| formula | symmetry | case | functional | remark | result |
|---|---|---|---|---|---|
| LaGaAsO | P4/nmm | - | ML-DFT-r2SCAN | - | modulus of rigidity (G) 31.3 GPa |
| α-cristobalite-structured SiO₂ (101) with a Co (0001) overlayer | - | - | ML-r2SCAN+rVV10 with HSE06 band edges | - | Schottky barrier height for electrons 3.91 eV |
| Ba₄Hf₃O₁₀ | I4/mmm | interstitial H atom, under the most favorable growth conditions for the defect | ML-r2SCAN with HSE06 band edges | further charges may be stable | formation energy with the Fermi level at midgap 0.96 eV |
| BeSb₂O₆ | P-31m | - | ML-DFT-r2SCAN | - | ion-clamped dielectric constant (r²SCAN) 3.92 |
| TiAl(101) on Nb2O5(111) (B-type pentoxide structure) | - | - | ML-r2SCAN+rVV10 with HSE06 band edges | - | Schottky barrier height for electrons 0.26 eV |
| YInO₃/LaAlₓSc₁₋ₓO₃ (x = 0.5) heterostructure (substrate: LaScO₃(001)) | - | - | an ML model of a dielectric-dependent hybrid + SOC | this method failed a lab check | hole barrier from the first layer into the second layer 0.16 eV |
| BaRa₃Ti₄O₁₂ | P4/mmm | vacancy-mediated O self-diffusion, ion charge: -2, path: the easiest | ML-r2SCAN on a learned potential's paths | - | activation barrier for hopping 0.63 eV |
| melt-quenched amorphous 23.6Bi₂O₃-36.9BaO-35.7SiO₂-3.8Al₂O₃ (mol%) | - | - | ML-r2SCAN+rVV10 | a learned potential made the glass | mass density 5.78 g/cc |
| Ac₆Sn₃At₂I₄ | P-43m | - | ML-r2SCAN and r2SCAN+rVV10 | - | high-frequency dielectric constant 10.5 |
| Fm-3m Al (110)/R-3c NdAlO₃ (01-12) interface, fit 3 | - | - | ML-r2SCAN+rVV10 with HSE06 band edges | this method failed a lab check; 4f levels left out | Schottky barrier height for electrons 2.04 eV |
| ZrNiCu | P-6m2 | - | ML-DFT-r2SCAN | - | modulus of rigidity (G) 40.6 GPa |
| Rb₂Te₅(110) | C2/m | - | an ML model of the study of adsorption in HSE06+D4 (starting from r2SCAN+rVV10's structures) | - | ΔE_ads(CO) at the HSE06-D4 level -0.16 eV |
| Y₅Ge₃ contact to ZnO (000-1) | - | - | ML-r2SCAN with HSE06 band edges | this method failed a lab check | Schottky barrier height for electrons 0.01 eV |
| β-(InₓGa₁₋ₓ)₂O₃ (x = 0.125)/β-Al₁.₂₅In₀.₂₅Ga₀.₅O₃ heterostructure (substrate: β-Ga₂O₃(010)) | - | - | an ML model of a dielectric-dependent hybrid + SOC | this method failed a lab check | hole barrier from the first layer into the second layer 0.10 eV |
| Fm-3m PbS (100) on a Pmn2₁ Cu₂ZnSiS₄ (110) substrate, fit 2 | - | - | ML-r2SCAN+rVV10 with HSE06 band edges | - | hole barrier from the film into the substrate 0.51 eV |
| La3CoO6 | R-3 | O migration by the vacancy mechanism, charge: -2, path: the easiest | ML-HSE06 on a learned potential's paths | - | activation barrier for hopping 0.77 eV |
| InₓGa₁₋ₓSb (x = 0.4375)/InₓGa₁₋ₓP (x = 0.8125) heterostructure (substrate: InP(001)) | - | - | ML-HSE06 + SOC | this method failed a lab check | hole barrier from the first layer into the second layer 1.36 eV |
| Cmc21 MoP2(010) on Fm-3m Ag(111), fit 2 | - | - | ML-r2SCAN+rVV10 | this method failed a lab check | work of separation 1.49 J/m² |
| ZrFe₅Ge | Pnma | - | ML-DFT-r2SCAN | - | plasma energy ħω_p 2.53 eV |
| SrSnTiO₅(130) | C2/c | from the bulk band edges | ML-DFT-r2SCAN | - | ionisation energy 7.03 eV |
| SrCrTeO₆ | P312 | - | ML-DFT-r2SCAN | - | electron effective mass m* 21.6 m₀ |
| Sr₂OBr₂ | Ibam | - | ML-r2SCAN+rVV10 | - | modulus of rigidity (G) 11.9 GPa |
| amorphous SiO₂/HfO₂ with a mixed-oxide dipole layer (75% Pb, 25% Y) | - | - | ML-DFT-r2SCAN | a learned potential made the glass; this method failed a lab check; the HfO2 is largely crystalline | Vt shift -0.797 V |
| PtInSi(103) | P4/nmm | - | ML-RPBE | - | ΔE_O (RPBE) -0.57 eV |
| FeAlTeO₆ | P-31c | - | ML-DFT-HSE06 | - | high-frequency dielectric constant 4.28 |
| AlCrFePt₄O₁₄ | Immm | - | ML-DFT-r2SCAN | - | bulk resistivity at room temperature 47 μΩ·cm |
| Ba₃W₂O₉ | R-3c | substitutional F on the O site, under the most favorable growth conditions for the defect | ML-r2SCAN with HSE06 band edges | further charges may be stable | formation energy with the Fermi level at midgap 0.02 eV |
| Tc₃La deposited on a-HfO₂ | - | - | ML-DFT-r2SCAN | a learned potential made the glass; this method failed a lab check | gate electrode EWF 3.40 eV |
| CdSeO₄·H₂O | P2₁/c | at T = 300 K | ML-DFT-r2SCAN | - | kL (no isotope scattering) 1.55 W m⁻¹ K⁻¹ |
| P4/mmm FePd (100)/Pnma GeSe (001) | - | - | ML-r2SCAN+rVV10 | this method failed a lab check | work of separation 1.95 J/m² |
| CdZnSi₂P₄ | I-4 | substitutional C on the P site | an ML model of the study of a defect (r2SCAN, against HSE06's band edges) | further charges may be stable | defect formation energy E_f (EF at midgap, most favorable chemical potentials) 1.81 eV |
| Sc₄NbN₄ | I4/m | - | ML-DFT-PBEsol | - | predicted bandgap 0.00 eV |